Estimates for ideal, clean interfaces

According to ML-predicted r2SCAN+rVV10, Nb2B3 (010) on top of gadolinium niobate (110) (remark: this method failed a lab check: work of separation) has a work of separation per unit area of 1.61 J/m².
At the ML-predicted r2SCAN+rVV10 level, P4/mmm MnIr(101) on F-43m InSb(110) (remark: this method failed a lab check: work of separation) shows a work of separation per unit area of 1.91 J/m².
At the ML-predicted r2SCAN+rVV10 level, hafnium monosilicide (001) on top of calcium fluoride (110) (remark: this method failed a lab check: work of separation) shows a work of separation per unit area of 0.93 J/m².
At the ML-predicted r2SCAN+rVV10 level, NdPt2 (100) on top of ErMg (100) shows a work of separation per unit area of 3.67 J/m².